Machine-learning estimates for known or invented materials (not calculations):

ML-r2SCAN with hybrid band edges predicts that an amorphous Ho₀.₇Mg₀.₃O₁.₃₅ gate dielectric on gallium nitride (remark: a learned potential made the glass; this method failed a lab check; 4f levels left out) has a ΔE_c (Ho₀.₇Mg₀.₃O₁.₃₅ relative to GaN) of 1.25 eV. ML-r2SCAN with hybrid band edges predicts that an amorphous MgO₀.₆₁N₀.₂₆ gate dielectric on 1L-MoS₂ (remark: a learned potential made the glass; this method failed a lab check) has a ΔE_c (Mg₁O₀.₆₁N₀.₂₆ relative to MoS₂) of 1.86 eV. ML-r2SCAN with hybrid band edges predicts that an amorphous Cu₀.₈Ti₀.₂O₁.₂ gate dielectric on 1L-WS₂ (remark: a learned potential made the glass; this method failed a lab check) has a ΔE_c (Cu₀.₈Ti₀.₂O₁.₂ relative to WS₂) of 0.69 eV. ML-r2SCAN with hybrid band edges gives an amorphous SiO₁.₄₅N₀.₃₆ gate dielectric on 3C-SiC (remark: a learned potential made the glass; this method failed a lab check) a ΔE_c (Si₁O₁.₄₅N₀.₃₆ relative to 3C-SiC) of 3.54 eV. ML-r2SCAN with hybrid band edges predicts that an amorphous Zr₀.₈Sc₀.₂O₁.₉ gate dielectric on InGaP₂ (remark: a learned potential made the glass; this method failed a lab check) has a ΔE_c (Zr₀.₈Sc₀.₂O₁.₉ relative to InGaP₂) of 1.53 eV. ML-r2SCAN with hybrid band edges gives amorphous Mg0.6Zr0.4O1.4 on monolayer MoSe2 (remark: a learned potential made the glass; this method failed a lab check) a ΔE_c (Mg₀.₆Zr₀.₄O₁.₄ relative to MoSe₂) of 2.55 eV. ML-r2SCAN with hybrid band edges gives amorphous Be0.9Zr0.1O1.1 on GaN (remark: a learned potential made the glass; this method failed a lab check) a ΔE_c (Be₀.₉Zr₀.₁O₁.₁ relative to GaN) of 2.69 eV. ML-r2SCAN with hybrid band edges predicts that amorphous ZrO2 on 4H-SiC (remark: a learned potential made the glass; this method failed a lab check) has a ΔE_c (ZrO₂ relative to 4H-SiC) of 0.28 eV.